About these data: all values are estimated by a machine-learned model of the named method and are neither calculated nor measured. Some random noise has been added.

The estimated r2SCAN meta-GGA result for the work of separation (relaxed separated slabs minus the joined interface, per unit area, with the impurity on its preferred side) of a layer of ruthenium(0001) on a substrate of iridium monosilicide (011) (MnP structure) with 0.46 ML of N sandwiched between them (remark: not checked against measurements) is 1.5 J m⁻².
For rhodium(111) on lanthanum aluminate (10-14) (rhombohedral perovskite structure) with B at a coverage of 1/3 ML trapped beneath the film (remark: this method failed a lab check: a work of adhesion's change between two substrates), the relaxed work of separation (cost per unit area of detaching the film, with the impurity on the more favourable face) expected from estimated r²SCAN+rVV10 is 2.1 J m⁻².
The predicted relaxed film-substrate work of separation for the indium(101)/hafnium oxide (100) (polar orthorhombic hafnia structure) boundary decorated with O at an areal density of 4.0 nm^-2 (remark: not checked against measurements), using estimated r2SCAN meta-GGA, is 1.3 J m⁻².
Result for a film of tin(100) on W-terminated ditungsten boride (001) (CuAl2 structure) with 1.25 ML of S at the interface (remark: not checked against measurements), estimated r2SCAN meta-GGA level, relaxed work of adhesion: 0.7 J m⁻².
The estimated r²SCAN+rVV10 data give the work of separation for an interface holding 13.1 atoms/nm² of C between cobalt(0001) and calcium fluoride (111) (fluorite structure) (remark: this method failed a lab check: a work of adhesion's change between two substrates) as 0.29 J m⁻².
Checked the estimated r2SCAN meta-GGA work of separation (relaxed separated slabs minus the joined interface, per unit area, with the impurity on its preferred side) for the gold(111)/Ti-terminated Ti2SC(0001) (211 MAX structure) interface after the addition of 4.8 Zr atoms per square nanometre (remark: not checked against measurements) and got 3.4 J m⁻².
The relaxed work of adhesion for an interface holding a sheet density of 1.2e15 H atoms per cm² between rhodium(111) and Ti-terminated titanium silicon carbide (0001) (312 MAX structure) (remark: not checked against measurements), according to estimated r2SCAN meta-GGA, is about 2.43 J m⁻².
With the estimated r2SCAN meta-GGA functional, the work of separation (relaxed separated slabs minus the joined interface, per unit area, with the impurity on its preferred side) for cadmium(0001) deposited over 1.0e15 F atoms per square centimetre on zirconia(100) (polar orthorhombic hafnia structure) (remark: not checked against measurements) works out to 1.40 J m⁻².
